Machine-learning estimates, not calculations

Calculations on the nearest-neighbour pair of C substituting for O and one B atom in place of a host Hf atom in ferroelectric orthorhombic HfO2 with ML-predicted HSE06 (remark: shallow levels aren't counted) yield a (+1/0) level measured from the valence band maximum of 3.71 eV.

Calculations on Cu_i^+2 in rock-salt MgO with estimated r2SCAN yield a migration barrier of 0.66 eV.

Calculations on the As_Si-V_Si complex in hafnon, HfSiO4 with ML-HSE06 yield a fixed-charge binding energy (q = -3) of 1.19 eV.

With ML-predicted HSE06, we obtain for B substituting for Al paired with In substituting for Al in wurtzite AlN an energy lowering upon pairing, B_Al(+1) + In_Al(0) → B_Al–In_Al(+1) of 0.28 eV.

With estimated HSE06, we obtain for a complex of Ca substituting for Zr and interstitial O in baddeleyite (ZrO2) a binding energy (positive if they attract) (Fermi level at the conduction band's bottom) of -0.32 eV.

With ML-HSE06, we obtain for the Lu_Ga-Mo_Ga pair in wurtzite GaN a binding energy (positive if they attract) (Lu_Ga(0) + Mo_Ga(0) → Lu_Ga–Mo_Ga(0)) of 0.17 eV.

Calculations on the Y-on-Zn substitution and Cl on the Se sublattice side by side in zinc-blende ZnSe with surrogate HSE06 yield a binding energy when E_F lies at the conduction band's bottom of 0.17 eV.

With estimated r2SCAN, we obtain for Hf migration by the vacancy mechanism in CdTe (F-43m) (zinc-blende, on Cd's site, paired with a vacancy of Cd, charge 0) a migration barrier of 1.4 eV.

With ML-predicted HSE06, we obtain for gold at a silicon site paired with a N_i interstitial in 3C-SiC (F-43m) (remark: shallow levels aren't counted) an energy of the 0/-1 transition above the valence band top of 1.35 eV.

Calculations on a vacancy of O next to interstitial vanadium (V, which isn't a vacancy) in wurtzite ZnO (P63mc) with estimated HSE06 yield a pairing energy ((V_O–vanadium_i)^3+ formed from V_O^+ + vanadium_i^2+, positive if bound) of 0.25 eV.

With ML-predicted HSE06, we obtain for F replacing an O atom next to a Na_i interstitial in α-quartz SiO2 (remark: shallow levels aren't counted) a location of ε(+2/0) above the valence band edge of 3.79 eV.

Calculations on a nearest-neighbor pair of interstitial O and Se replacing a N atom in β-Si3N4 with ML-predicted HSE06 yield a binding energy (positive if they attract) (Fermi level at the conduction band's bottom) of -0.18 eV.

With ML-estimated HSE06, we obtain for the C_O-Si_La complex in hexagonal La2O3 (remark: shallow levels aren't counted) a +5/+3 level relative to the VBM of 2.78 eV.

With estimated HSE06, we obtain for Ti on La's site next to a vacancy of La in rhombohedral perovskite LaAlO3 (remark: shallow levels aren't counted) a (-2/-3) level measured from the valence band maximum of 3.69 eV.

Calculations on interstitial Cr beside a Ba_Si substitution in Si2N2O (Cmc21) with surrogate HSE06 (remark: shallow levels aren't counted) yield a transition level above valence band (-1/-2) of 5.42 eV.

With surrogate HSE06, we obtain for an extra C atom between lattice sites adjacent to one K atom in an interstitial position in cuprite Cu2O a binding energy (positive if they attract) (C_i(+1) + K_i(+1) → C_i–K_i(+2)) of -0.16 eV.

With ML-HSE06, we obtain for Ge on Si's site next to interstitial Ni in diamond cubic Si (Fd-3m) a binding energy, neutral complex from neutral partners of -0.07 eV.

Calculations on a single C interstitial adjacent to the Nb_B substitutional defect in cubic BN with ML-predicted HSE06 yield an energy gain upon Nb_B(0) + C_i(-2) → Nb_B–C_i(-2) of 2.79 eV.

Calculations on a complex of Al in place of one Hf atom and an O vacancy in Hf0.5Zr0.5O2 in hafnia's polar orthorhombic form, with Hf and Zr in alternate (001) planes with ML-predicted HSE06 (remark: shallow levels aren't counted) yield a thermodynamic 0/-1 level above the valence band of 4.37 eV.

Calculations on a single F atom replacing O paired with a single Na interstitial at nearest-neighbour distance in rutile GeO2 (P42/mnm) with estimated HSE06 (remark: shallow levels aren't counted) yield a distance of the +2/0 level below the conduction band of 0.11 eV.

With ML-predicted HSE06, we obtain for Te atom at an interstitial site with charge +4 in rutile SnO2 a kinetic barrier to long-range diffusion of 1.65 eV.

With estimated HSE06, we obtain for an O atom occupying an As site next to substitutional P on the Ga sublattice in zinc-blende GaAs a complex binding energy for total charge -1 of 1.31 eV.

With ML-r2SCAN, we obtain for Mo in interstitial configuration with charge +4 in α-Al2O3 an activation energy for migration of 3.91 eV.

Calculations on P on Si's site next to vanadium (V, which isn't a vacancy) on Si's site in zinc-blende SiGe (F-43m) (an ordered alloy) with estimated HSE06 yield a pair binding energy (P_Si^{+} + vanadium_Si^{0} ⇌ (P_Si-vanadium_Si)^{+}, positive = bound) of 0.07 eV.

With estimated r2SCAN, we obtain for Ge migration by the vacancy mechanism in ZnTe (F-43m) (zinc-blende, on Zn's site, paired with a vacancy of Zn, charge -2) a diffusion barrier of 1.55 eV.

Calculations on a nearest-neighbor pair of a vacancy on the In site and a Sc atom occupying an In site in bixbyite In2O3 (Ia-3) with ML-estimated HSE06 yield a binding energy of the complex formed via Sc_In(0) + v_In(+2) → Sc_In–v_In(+2) of 0.42 eV.

With estimated HSE06, we obtain for the Cd_Ga-Se_As complex in CuAu-I ordered InGaAs2 (P-4m2) (an ordered alloy) a pair binding energy at total charge 0 of 0.51 eV.

Calculations on F occupying one Ge site paired with substitutional O on the Ge site at nearest-neighbour distance in germanium with surrogate HSE06 yield a pair binding energy for a Fermi level at the conduction band's bottom of 2.26 eV.

With ML-estimated HSE06, we obtain for the Fe_Ti-Sn_Ti pair in rutile TiO2 (P42/mnm) an association energy for Fe_Ti(-1) + Sn_Ti(0) → Fe_Ti–Sn_Ti(-1) of -0.04 eV.

Calculations on the N_i defect next to one B atom in place of a host Sc atom in cubic Sc2O3 (Ia-3) with ML-predicted HSE06 yield a complex binding energy for total charge +3 of 2.3 eV.

With ML-predicted HSE06, we obtain for He migration by the interstitial mechanism in InP (F-43m) (zinc-blende, charge 0) a migration barrier of 0.79 eV.

With estimated HSE06, we obtain for titanium replacing a tungsten atom next to a vacancy on the tungsten site in bulk 2H-WSe2 (remark: shallow levels aren't counted) an energy of the -1/-2 transition above the valence band top of 0.78 eV.